Machine-learning estimates, not calculations

Crystal	Method	Interfacial work of separation [J/m2]
cubic Laves phase YPt2(100)/face-centered cubic Pb(100) interface	ML-estimated r2SCAN+rVV10	1.86
hexagonal Re(0001)/hexagonal Tb(0001) interface	ML-estimated r2SCAN+rVV10	3.68